# Approximate values from a learned model for possibly hypothetical materials (not calculations)

[ML-DFT (r2SCAN)] Nb3Pt on amorphous HfO2 with 2 O/nm² between them (remark: a learned potential made the glass; this method failed a lab check): EWF = 4.0 eV
[ML-DFT (r2SCAN)] crystalline Ta₃NbN₄/a-HfO₂ interface, with 4.5 O/nm² at the interface (remark: a learned potential made the glass; this method failed a lab check): EWF = 4.6 eV
[ML-DFT (r2SCAN)] Co₃Os/a-SiO₂ interface (remark: a learned potential made the glass; this method failed a lab check): EWF = 4.3 eV
[ML-DFT (r2SCAN)] largely disordered Ca3Mo on amorphous SiO2 (remark: a learned potential made the glass; this method failed a lab check): EWF = 3.0 eV
[ML-DFT (r2SCAN)] crystalline Ni₃Ru/a-ZrO₂ interface (remark: a learned potential made the glass; this method failed a lab check): EWF = 4.5 eV
[ML-DFT (r2SCAN)] Tl3Ba on amorphous HfO2 with 7 O/nm² between them (remark: a learned potential made the glass; this method failed a lab check): EWF = 4.4 eV
[ML-DFT (r2SCAN)] crystalline V₃AuC₄/a-ZrO₂ interface (remark: a learned potential made the glass; this method failed a lab check): EWF = 4.4 eV
[ML-DFT (r2SCAN)] Mg₃Ir/a-ZrO₂ interface (remark: a learned potential made the glass; this method failed a lab check): EWF = 3.5 eV